Machine-learning estimates, not calculations

| formula | method | work of interfacial separation [J/m²] |
|---|---|---|
| tetragonal PdHg(111)/fluorite-type PtIn2(110) stack | ML-predicted r2SCAN+rVV10 | 2.17 |